Estimated by a model fitted to DFT

{"compound": "film of β-Mo2N(001) on orthorhombic BeSiN2(100)", "method": "estimated r2SCAN+rVV10", "remark": "this method failed a lab check: work of separation", "work of separation [J/m²]": 2.48}
{"compound": "film of AuCu3-type TmIn3(100) on cubic HfO2(111)", "method": "estimated r2SCAN+rVV10", "remark": "this method failed a lab check: work of separation", "work of separation [J/m²]": 1.16}
{"compound": "film of cubic V3Sb(111) on orthorhombic CaH2(001)", "method": "estimated r2SCAN+rVV10", "remark": "this method failed a lab check: work of separation", "work of separation [J/m²]": 2.02}
{"compound": "film of orthorhombic AlInN2(100) [wurtzite (11-20)] on cubic KMgF3(110)", "method": "estimated r2SCAN+rVV10", "work of separation [J/m²]": 1.47}